NaLiScF₅ in C2/c, No. 15 by ML-r²SCAN → widest phonon gap 6 cm-1